{"compound": "Sr6MgMo4O18", "space_group": "P2/m", "method": "ML-r2SCAN+U", "valence-band hole effective mass [m₀]": 4.9}
{"compound": "Ac6PtI10", "space_group": "P-1", "method": "ML-r2SCAN+rVV10", "valence-band hole effective mass [m₀]": 2.12}
{"compound": "Na3SbF8", "space_group": "C222", "method": "ML-r2SCAN+rVV10", "valence-band hole effective mass [m₀]": 16.1}
{"compound": "Ba2CeS4", "space_group": "Pbam", "method": "ML-r2SCAN+rVV10", "valence-band hole effective mass [m₀]": 2.23}
{"compound": "NaAc2HfAgPtO9", "space_group": "P1", "method": "ML-r²SCAN", "valence-band hole effective mass [m₀]": 4.3}
{"compound": "LiMgP", "space_group": "R-3m", "method": "ML-r²SCAN", "valence-band hole effective mass [m₀]": 0.77}
{"compound": "C11H13N5", "space_group": "C2/c", "method": "ML-r2SCAN+rVV10", "valence-band hole effective mass [m₀]": 7.0}
{"compound": "Rb2As2Se6", "space_group": "Immm", "method": "ML-r2SCAN+rVV10", "valence-band hole effective mass [m₀]": 0.91}
{"compound": "Ca3Lu4Mg3U2N12", "space_group": "P-1", "method": "ML-r²SCAN", "valence-band hole effective mass [m₀]": 1.49}
{"compound": "ordered In0.2Al0.8Sb", "space_group": "Imm2", "method": "ML-r2SCAN+rVV10", "valence-band hole effective mass [m₀]": 0.38}
{"compound": "LiAgSiTe3", "space_group": "P-1", "method": "ML-r2SCAN+rVV10", "valence-band hole effective mass [m₀]": 0.79}
{"compound": "Ca2Sb2S5", "space_group": "P2_1/c", "method": "ML-r2SCAN+rVV10", "valence-band hole effective mass [m₀]": 0.74}